# Properties predicted by machine learning for real and hypothetical materials (not first-principles results)

compound, space group, functional, 12 component of the elastic stiffness tensor in Voigt notation [GPa]
Sn2Be2Na2CsF15, Pc, ML-r2SCAN meta-GGA, 17
Al3In intermetallic, Pm-3m, ML-r2SCAN meta-GGA, 56
PtF3, Im-3, ML-r2SCAN meta-GGA, 18
copper fluorosilicate, R-3, ML-r²SCAN+U, 5
ZnFeAs (zinc iron arsenide), P-62m, ML-r2SCAN meta-GGA, 60
Mg6Bi2O (magnesium bismuth oxide), Fm-3m, ML-r2SCAN meta-GGA, 59
Eu7Co2Sn15Pd7 intermetallic, P4/nmm, ML-r2SCAN meta-GGA, 48
Ac2SbAs, R-3m, ML-r²SCAN+rVV10, 28
Sc3RuGa3Si2 (scandium ruthenium gallium silicide), P-62m, ML-r2SCAN meta-GGA, 68
TaAg3Te2Se2, Cmm2, ML-r²SCAN+rVV10 and r²SCAN, 16
SrTi4Al6 intermetallic, I4/mmm, ML-r2SCAN meta-GGA, 57
K3Sr2USe6 (potassium strontium uranium selenide), C2/m, ML-r²SCAN+rVV10, 19
Pd2Ir2Sn2Cd4Al3Sc3, Pmmn, ML-r2SCAN meta-GGA, 77
Ca3Y2Pb3, P63/mcm, ML-r2SCAN meta-GGA, 30
MgTiZrCu, P4mm, ML-r2SCAN meta-GGA, 35
Eu2Lu5Si4 (europium lutetium silicide), Fmmm, ML-r2SCAN meta-GGA, 29
Ti5Hf4Ga intermetallic, P4/mmm, ML-r2SCAN meta-GGA, 61
La6Zr4Ge5Rh15, Imm2, ML-r2SCAN meta-GGA, 100
InZr4Al8 intermetallic, R-3m, ML-r²SCAN+rVV10, 57
Nb2NiIr intermetallic, P4/mmm, ML-r2SCAN meta-GGA, 212
SrNbAs5RuAu2, P-3, ML-r2SCAN meta-GGA, 68
ThRu2Ge2 (thorium ruthenium germanide), I4/mmm, ML-r2SCAN meta-GGA, 121
TiNiTeAl, F-43m, ML-r2SCAN meta-GGA, 76
YbZn2In6Ag4Pt, Cmcm, ML-r2SCAN meta-GGA, 55
Sr2RhAl intermetallic, P21/m, ML-r2SCAN meta-GGA, 24
Ag2Co2MnSe6 (silver cobalt manganese selenide), P-31m, ML-r2SCAN meta-GGA, 58
Mg4RhGa3 intermetallic, Pmm2, ML-r2SCAN meta-GGA, 53
AgVTiS4, P3m1, ML-r²SCAN+rVV10, 39
Ba2TbNbO6 (barium terbium niobium oxide), I4/m, ML-r2SCAN meta-GGA, 86
LaPtRhSi2, P4/nmm, ML-r2SCAN meta-GGA, 96
Pd5Ag2GaIn5Ti4, P-31m, ML-r2SCAN meta-GGA, 104
La4Co2Ge4Ru5Rh4, Cm, ML-r2SCAN meta-GGA, 104